Predictions of a model fitted to DFT

compound; symmetry; method; remark; lower limit of lattice thermal conductivity [W/(m·K)]
Sr5Lu2Zr2O12; I4/mmm, tetragonal; ML-r2SCAN meta-GGA; -; 1.1
Mg3AlIn4; Immm, orthorhombic; ML-r2SCAN meta-GGA; probably metallic, and in good metals electrons carry most of the heat; 0.51
NbBi4AsO11; Pmmm, orthorhombic; ML-r2SCAN meta-GGA; -; 1.0
Ba3MgRh2O9; P-4m2; ML-r2SCAN meta-GGA; probably metallic, and in good metals electrons carry most of the heat; 1.2
ThTiSi3; P63/mmc, hexagonal; ML-r2SCAN meta-GGA; probably metallic, and in good metals electrons carry most of the heat; 1.0
La4Ir3Fe; Pmm2, orthorhombic; ML-r2SCAN meta-GGA; probably metallic, and in good metals electrons carry most of the heat; 0.40
AgTiN4H4; P-1, triclinic; ML-r2SCAN+rVV10; -; 1.0
SrAu3Ge; P4/nmm, tetragonal; ML-r2SCAN meta-GGA; probably metallic, and in good metals electrons carry most of the heat; 0.41
Sr6Te3Se2O; C2/m, monoclinic; ML-r2SCAN+rVV10; -; 0.48
NbMn12; I4/mmm, tetragonal; ML-r2SCAN meta-GGA; probably metallic, and in good metals electrons carry most of the heat; 1.1
Sc5AuCd4; P4/mmm; ML-r2SCAN meta-GGA; probably metallic, and in good metals electrons carry most of the heat; 0.65
MgPtCuSn; F-43m, cubic; ML-r2SCAN meta-GGA; probably metallic, and in good metals electrons carry most of the heat; 0.64
Ba2GaBiAs; P21/m, monoclinic; ML-r2SCAN+rVV10; probably metallic, and in good metals electrons carry most of the heat; 0.29
MnCa(P2Pt7)2; P1, triclinic; ML-r2SCAN+U; probably metallic, and in good metals electrons carry most of the heat; 0.69
ScIn2Co6; P6/mmm, hexagonal; ML-r2SCAN meta-GGA; probably metallic, and in good metals electrons carry most of the heat; 1.0
B2Cr4O9; P-3c1, trigonal; ML-r2SCAN+U; -; 2.6